ML-r2SCAN+rVV10 gives a (01-12) slab of InSi19As5 in P3_1 a surface energy of 1.2 J/m2. ML-r2SCAN predicts that a (120) slab of BaHfWO6 in Pnnm has a surface energy of 0.8 J/m2. ML-r2SCAN gives a (0001) slab of Ta7Nb12S20 in R-3m a surface energy of 0.7 J/m2. ML-r2SCAN+rVV10 gives a (010) slab of Na2Y2B2SO10 in P2_1/c a surface energy of 0.9 J/m2. ML-r2SCAN+rVV10 predicts that a (010) slab of RbSbS3 in Pca2_1 has a surface energy of 0.3 J/m2. ML-r2SCAN gives a (102) slab of Ca2MgRuAlSiO8 in P2_1/m a surface energy of 1.5 J/m2. ML-r2SCAN+rVV10 gives a (001) slab of ordered KMgAs0.5P0.5 in P4mm a surface energy of 0.3 J/m2. ML-r2SCAN+rVV10 predicts that a (10-5) slab of Rb3GeS3 in P2_1 has a surface energy of 0.3 J/m2.